These calculated values have been blurred a little, so none is exact.

Our approximate r2SCAN+rVV10 with HSE06 band edges estimate of the electron barrier from the lower sheet into the upper for the 2D heterostructure LaOCl/PdS2 is 2.0 eV.
The approximate r2SCAN+rVV10 with HSE06 band edges result for the electron barrier from the lower sheet into the upper of the 2D heterostructure CF/MoxW1−xS2 (x = 0.25) is about -0.1 eV.
If you need the electron barrier from the lower sheet into the upper for the 2D heterostructure In2Se3-tet/HfS2, approximate r2SCAN+rVV10 with HSE06 band edges gives 1.0 eV.
Result for the 2D heterostructure CdPSe3/WSe2, approximate r2SCAN+rVV10 with HSE06 band edges level, electron barrier from the lower sheet into the upper: about -0.34 eV.
Next is the 2D heterostructure Ca(OH)2/MoS2, where approximate r2SCAN+rVV10 with HSE06 band edges puts the electron barrier from the lower sheet into the upper at about 3.36 eV.
The approximate r2SCAN+rVV10 with HSE06 band edges result for the electron barrier from the lower sheet into the upper of the 2D heterostructure TiNBr/GaTe (remark: unreliable, as it has next to no gap) is about -1.65 eV.
Based on approximate r2SCAN+rVV10 with HSE06 band edges, the electron barrier from the lower sheet into the upper for the 2D heterostructure WTeS/In2Se3-oct is estimated at 0.6 eV.
Within approximate r2SCAN+rVV10 with HSE06 band edges, the electron barrier from the lower sheet into the upper for the 2D heterostructure PtSe2/Sb2Te3 comes to 0.3 eV.
For reference, the approximate r2SCAN+rVV10 with HSE06 band edges electron barrier from the lower sheet into the upper for the 2D heterostructure ZrNI/Bi2Te2Se is about 0.6 eV.
Result for GaSe on WTeS, approximate r2SCAN+rVV10 with HSE06 band edges level, electron barrier from the lower sheet into the upper: about 0.8 eV.
Approximate r2SCAN+rVV10 with HSE06 band edges electron barrier from the lower sheet into the upper for the 2D heterostructure HfSe2/MoSi2N4: about -0.97 eV.
